| Compound | Space group | Case | Functional | Remark | Result |
|---|---|---|---|---|---|
| GaP/Al0.125Ga0.875N on GaN(0001) | - | - | ML-HSE06 with spin–orbit coupling | this method failed a lab check | valence band offset (first layer relative to the second layer) 0.8 eV |
| InNaSe2 | C2/c | - | ML-r²SCAN | - | effective hole mass 1.1 m_0 |
| TbSc3 | R-3m | (11-20) surface | ML-r²SCAN | - | WF 3.2 eV |
| amorphous zirconium yttrium oxide (Zr0.61Y0.39O1.805) | - | - | ML-r²SCAN | a learned potential made the glass | static relative permittivity 22 |